ML estimates for known or invented materials (not first-principles results)

amorphous 54.5Al2O3·27.3La2O3·18.2SiO2 by ML-r²SCAN+rVV10 (remark: a learned potential made the glass) → Young's modulus 101 GPa
Ba4CAu3 (Pmm2) by ML-r2SCAN → bulk elastic modulus 30.8 GPa
SrWO4(001) on a ScF3(100) substrate by ML-r²SCAN+rVV10 with HSE06 band edges → valence band offset ΔE_v (positive if lower in ScF3) 2.17 eV
Sb3Te10As3 (P-1) by ML-r²SCAN+rVV10 → estimated band-gap energy 0.52 eV
Sc2FeNi6Pt4Rh3 (I4/mmm) by ML-r2SCAN → ħω_p 3.88 eV
IrGe(011)/CaMg2Sb2(0001) interface by ML-r²SCAN+rVV10 with HSE06 band edges (remark: this method failed a lab check) → barrier height Φ_Bn 0.79 eV
BeTe(110)/LaPd5 interface by ML-r²SCAN with HSE06 band edges (remark: this method failed a lab check) → barrier height Φ_Bn 1.80 eV
Ta3Au on Si(110), with segregated Sb by ML-r²SCAN with HSE06 band edges (remark: this method failed a lab check) → barrier height Φ_Bn 0.31 eV
YZnAsO (P4/nmm), neutral O vacancy, O-rich by ML-r2SCAN → defect formation energy 6.65 eV
Sn(110)/AgInTe2(110) interface by ML-r²SCAN+rVV10 with HSE06 band edges (remark: this method failed a lab check) → barrier height Φ_Bn 0.22 eV
amorphous Cu40C60 (2.342 g/cm3) by ML-r²SCAN+rVV10 (remark: a learned potential made the glass) → Young's modulus 183 GPa
Sc3CuAl(110) (Cmcm) by ML-RPBE → E_ad of N using RPBE -2.67 eV
Y0.5Bi0.5ScO3–BaSnO3 heterointerface on BaTiO3(001) by an ML model of a dielectric-dependent hybrid + SOC (remark: this method failed a lab check) → valence band offset ΔE_v (positive if lower in BaSnO3) 1.63 eV
Rb2NaIrO6(100) (Fm-3m) by ML-r2SCAN → surface energy σ 0.52 J/m²
MgTiPtZn (F-43m) by ML-r2SCAN → conduction-band effective mass 1.63 mₑ
K2BaScPd2Au4 (R-3m) by ML-r2SCAN → estimated band-gap energy 0.00 eV
Sc3Se4Ru2 (P-62m) by ML-r2SCAN → estimated band-gap energy 0.00 eV
dirhodium trisulfide (I4_1/amd), bromine-on-sulfur substitution by ML-HSE06 (remark: further charges may be stable) → trap level E_t − E_v (+/0) 1.04 eV
N5H7FO4 (P2/c) by ML-r²SCAN+rVV10 → estimated band-gap energy 2.33 eV
SrCdO2 (P3_221) by ML-HSE06 → estimated band-gap energy 2.77 eV
SrMoO4(101) on a PbBi2S4(100) substrate by ML-r²SCAN+rVV10 with HSE06 band edges → valence band offset ΔE_v (positive if lower in PbBi2S4) -2.21 eV
amorphous 65.6SiO2·25.1MgO·9.3Y2O3 by ML-r²SCAN with HSE06's shift (remark: a learned potential made the glass; this method failed a lab check) → estimated Tauc gap 6.47 eV
amorphous As oxynitride with 36% N by ML-HSE06 (remark: a learned potential made the glass) → estimated E_g including tail states 3.15 eV
amorphous Sb65Al35 oxynitride with 39% N by an ML model of a learned potential → ρ_mass 4.71 g cm⁻³
As2Po3(100) [C2/m] covered by Ti2AlC(0001) by ML-r²SCAN+rVV10 (remark: this method failed a lab check) → ideal work of separation 3.26 J/m²
GaN(0001)/Nb3Rh interface by ML-r2SCAN → γ_int 0.77 J/m²
CsW2(NO2)F14(1-10) (P-1) by ML-r²SCAN+rVV10 → surface energy σ 0.17 J/m²
Sn-doped Ru at 700 K by ML-r2SCAN → segregation free energy at grain boundaries (ΔF_seg) -0.69 eV
TiN(100)/AlInAs2(100) [zincblende (110)] interface by ML-r²SCAN+rVV10 with HSE06 band edges (remark: this method failed a lab check) → barrier height Φ_Bn 0.73 eV
amorphous As15Sb21Se64 by ML-r²SCAN+rVV10 (remark: a learned potential made the glass) → Young's modulus 17.3 GPa
ZrNi3 on ZnO(10-10) by ML-r2SCAN → γ_int -0.32 J/m²
SnGeSi2 (I-42d), temperature: 300 by ML-r2SCAN → lattice contribution to the thermal conductivity at 300 K (directional average, single isotope per element, r2SCAN + BTE) 72 W/(m K)